Estimates for ideal, clean interfaces

ReO3-type UO3(110) covered by orthorhombic K2S3(100); ML-r2SCAN+rVV10; work of separation 1 J/m²
Cu(001)/zinc blende-type BN(110); ML-r2SCAN+rVV10 (remark: this method failed its lab check); work of separation 1.4 J/m²
K(110)/MgB-terminated MgB2(10−14); ML-r2SCAN+rVV10 (remark: this method has passed no lab check, and failed one on pairs that react); work of separation 0.9 J/m²
tetragonal Y2BiO2(103) covered by cubic YbHg(111); ML-r2SCAN+rVV10; work of separation 1.4 J/m²
Pnma PtSi(101) on P-3m1 Ac2O3(01-11); ML-r2SCAN+rVV10 (remark: this method failed a lab check: work of separation); work of separation 1.5 J/m²
P63/mmc Cd(0001) on R-3m KLaTe2(0001); ML-r2SCAN+rVV10 (remark: this method failed a lab check: work of separation); work of separation 0.2 J/m²
Be(0001)/TaC(110); ML-r2SCAN+rVV10 (remark: this method has passed no lab check, and failed one on pairs that react); work of separation 4 J/m²
hexagonal Si3N4(10-10) covered by tetragonal Pt3Ge(112); ML-r2SCAN+rVV10 (remark: this method failed a lab check: work of separation); work of separation 2.6 J/m²
orthorhombic BaZnOS(110) covered by hexagonal Hf(10-10); ML-r2SCAN+rVV10 (remark: this method failed a lab check: work of separation); work of separation 3.1 J/m²
FeB-type TiB(001) covered by cubic NiAl(110); ML-r2SCAN+rVV10; work of separation 3.5 J/m²
hexagonal Dy(0001) covered by cubic ScPt(110); ML-r2SCAN+rVV10; work of separation 2.6 J/m²
AgMg(110) on NiSi(111) (MnP structure); ML-r2SCAN+rVV10 (remark: this method has passed no lab check, and failed one on pairs that react); work of separation 2.3 J/m²
Pb(001)/C49-type TiSi2(001); ML-r2SCAN+rVV10 (remark: this method has passed no lab check, and failed one on pairs that react); work of separation 1.2 J/m²
cubic BaS(100) covered by cubic HfN(100); ML-r2SCAN+rVV10 (remark: this method failed a lab check: work of separation); work of separation 0.9 J/m²
Rh(111)/NaCl(001); ML-r2SCAN+rVV10 (remark: this method failed a lab check: a work of adhesion's change between two substrates); work of separation 0.5 J/m²
cubic MgAg(110) covered by cubic ZrRu(100); ML-r2SCAN+rVV10; work of separation 3.2 J/m²
cubic Li2S(110) covered by MgCu2-type YPt2(110); ML-r2SCAN+rVV10 (remark: this method failed a lab check: work of separation); work of separation 1.3 J/m²
half-Heusler NdPdBi(100) covered by cubic CsH(100); ML-r2SCAN+rVV10; work of separation 0.7 J/m²
SiC(110) (F-43m) covered by cubic Sr3SnO(110); ML-r2SCAN+rVV10 (remark: this method failed a lab check: work of separation); work of separation 1.5 J/m²
B3 AlSb(110) covered by cubic BaZrO3(110); ML-r2SCAN+rVV10; work of separation 1.6 J/m²
P-AuBr(001) covered by orthorhombic Sr2Nb2O7(010); ML-r2SCAN+rVV10; work of separation 0.2 J/m²
cubic NiAl(110) covered by ε-Cu15Si4(110); ML-r2SCAN+rVV10; work of separation 3.1 J/m²
cubic TaIr3(100) covered by cubic ScS(100); ML-r2SCAN+rVV10; work of separation 2.9 J/m²
Im-3m Li(100) on I4/mmm NbGa3(001); ML-r2SCAN+rVV10; work of separation 2.1 J/m²
hexagonal BN(0001) covered by 1:2 ordered perovskite Ba3MgNb2O9(0001); ML-r2SCAN+rVV10; work of separation 0.5 J/m²
tetragonal NbRu(101) covered by hexagonal Mo2GaC(10-12); ML-r2SCAN+rVV10; work of separation 4.4 J/m²
cubic TbHg(111) covered by face-centered cubic Al(100); ML-r2SCAN+rVV10; work of separation 2.2 J/m²
tetragonal PrOBr(001) covered by tetragonal AlGaAs2(001) [zincblende (100)]; ML-r2SCAN+rVV10; work of separation 0.4 J/m²
tetragonal TiAl(001) covered by cubic ZrRu(100); ML-r2SCAN+rVV10; work of separation 5.6 J/m²
cubic YbHg(100) covered by orthorhombic SrSn(001); ML-r2SCAN+rVV10; work of separation 1.4 J/m²
cubic AgCl(110) covered by tetragonal Zr5Te4(100); ML-r2SCAN+rVV10 (remark: this method failed a lab check: work of separation); work of separation 1.4 J/m²
trigonal Pr2O2Se(01-11) covered by hexagonal Zr(10-10); ML-r2SCAN+rVV10 (remark: this method failed a lab check: work of separation); work of separation 2 J/m²